Machine-learning estimates, not calculations

Compound; Functional; Remark; Work of separation [J/m^2]
P6_3/mmc Cd(10-10)/R-3m CuInO2(11-20); estimated r2SCAN+rVV10; this method failed a lab check: work of separation; 1.24
Pm-3m PdCu3(100)/P4/mbm Nb3Si2(110); estimated r2SCAN+rVV10; -; 3.88
P4_2/mnm MnF2(101)/Pnma TcP3(100); estimated r2SCAN+rVV10; -; 0.7
P63/mmc AuSn(10-10) on Pnma IrGe(001); estimated r2SCAN+rVV10; -; 2.16